Task: estimate the ML-r²SCAN result for GdCsW2O8 [P-1].
Answer: d ln μ/d ln V of the magnetic moment μ -0.01

Task: estimate the ML-r²SCAN result for YZnBi2B5O13 [P63mc] (at T = 300 K).
Answer: median heat-carrier speed 2.30 km s⁻¹

Task: estimate the ML-r²SCAN result for TaRu5Si4 [R-3m].
Answer: atomic volume 13.2 A^3/atom

Q: What does ML-r2SCAN+rVV10 and HSE06 give for CuSb2F12 [P-1]?
A: The sub-bandgap reflectance is 0.0382.

Q: What does ML-r²SCAN give for SrCuSnIr2Pt [P4/nmm]?
A: The volumetric mass density is 12.3 g/cm3.

Q: What does ML-r²SCAN give for Ba14Ca2Zn49In10Ga [P-4]?
A: The optical dielectric constant (real part, 633 nm) is -7.9.

Task: estimate the ML-r²SCAN result for PrY3S6 [P21/m].
Answer: bulk modulus B 77 GPa

Q: What does ML-r2SCAN+rVV10 give for AsP3H5Cl3O [P21/c]?
A: The hole DOS effective mass is 4.6 mₑ.